Neural-network predictions for possibly hypothetical materials (not simulated directly):

ML-r2SCAN gives Ga$_{9}$Mg$_{2}$Tb$_{3}$ (space group Immm) a Pugh's ratio B/G of 1.60.
ML-r2SCAN gives RuMn$_{2}$SrRa$_{2}$O$_{6}$ (space group P2/m) a Pugh's ratio B/G of 2.11.
ML-r2SCAN gives Ru$_{3}$Nb$_{2}$Sc (space group P4/mmm) a Pugh's ratio B/G of 2.49.
ML-r2SCAN predicts that Pt$_{2}$AgCu$_{3}$Fe (space group P2/m) has a Pugh's ratio B/G of 2.94.
ML-r2SCAN predicts that Sc$_{3}$AuPdRhZr$_{3}$ (space group Pm) has a Pugh's ratio B/G of 2.89.
ML-r2SCAN gives V6InGa (space group Pm-3) a Pugh's ratio B/G of 1.82.
ML-r2SCAN+U predicts that Cr$_{4}$YCa$_{3}$O$_{12}$ (space group Pm) has a Pugh's ratio B/G of 1.86.
ML-r2SCAN gives PdNiCa$_{2}$N (space group Fmm2) a Pugh's ratio B/G of 2.17.
ML-r2SCAN+U predicts that CeH2CAs2O6 (space group C2/m) has a Pugh's ratio B/G of 1.60.
ML-r2SCAN+rVV10 predicts that Hg$_{2}$OI (space group C2/c) has a Pugh's ratio B/G of 3.73.
ML-r2SCAN predicts that Fe$_{2}$Nb$_{6}$Hf (space group C2/m) has a Pugh's ratio B/G of 3.18.
ML-r2SCAN gives CoRh2Ti8 (space group Immm) a Pugh's ratio B/G of 2.26.
ML-r2SCAN predicts that GaSn$_{8}$Pd$_{3}$ (space group Pm$\bar{3}$m) has a Pugh's ratio B/G of 4.44.
ML-r2SCAN gives Ga$_{2}$RuNiSr (space group I$\bar{4}$m2) a Pugh's ratio B/G of 1.77.
ML-r2SCAN gives Cu$_{4}$HfIn$_{2}$Ge$_{4}$ (space group Pmma) a Pugh's ratio B/G of 2.14.
ML-r2SCAN gives La6MgNi (space group Amm2) a Pugh's ratio B/G of 2.27.
ML-r2SCAN predicts that Au$_{2}$Sn$_{2}$Ni$_{3}$Cu$_{2}$Ga (space group I4/m) has a Pugh's ratio B/G of 3.87.
ML-r2SCAN gives MgZn2-type Os$_{2}$Tb a Pugh's ratio B/G of 4.74.
ML-r2SCAN predicts that LaIrOs2C (space group P4/mmm) has a Pugh's ratio B/G of 1.90.
ML-r2SCAN+U predicts that Pr2Cr4Ni3O12 (space group R-3) has a Pugh's ratio B/G of 1.97.
ML-r2SCAN predicts that SnLa$_{4}$Si$_{3}$ (space group Pmm2) has a Pugh's ratio B/G of 1.60.
ML-r2SCAN predicts that Cu$_{2}$Ca (space group I4$_{1}$/amd) has a Pugh's ratio B/G of 2.46.
ML-r2SCAN predicts that Ba$_{3}$P$_{2}$O$_{2}$S$_{6}$ (space group P$\bar{3}$m1) has a Pugh's ratio B/G of 2.43.
ML-r2SCAN gives Ag$_{4}$TeSe$_{4}$ (space group I4/m) a Pugh's ratio B/G of 6.54.
ML-r2SCAN+U gives Ca2PdTa2O8 (space group C2/c) a Pugh's ratio B/G of 2.90.
ML-r2SCAN predicts that RhMg$_{2}$Ge$_{3}$ (space group P6$_{3}$/mmc) has a Pugh's ratio B/G of 2.51.
ML-r2SCAN predicts that Ag$_{5}$Sc$_{4}$La (space group P4/mmm) has a Pugh's ratio B/G of 2.69.
ML-r2SCAN predicts that ScLa$_{8}$Ge$_{2}$Sb$_{7}$ (space group Cmce) has a Pugh's ratio B/G of 1.81.
ML-r2SCAN predicts that In$_{2}$Cu$_{2}$PdCoZr$_{2}$ (space group P$\bar{4}$m2) has a Pugh's ratio B/G of 2.44.
ML-r2SCAN+rVV10 gives NiSbTe3 (space group C2/m) a Pugh's ratio B/G of 2.32.
ML-r2SCAN gives Sc3Ni2In (space group P4/mmm) a Pugh's ratio B/G of 2.09.
ML-r2SCAN gives RhCu$_{8}$Al$_{16}$Nb$_{2}$Y$_{3}$ (space group Pmm2) a Pugh's ratio B/G of 1.55.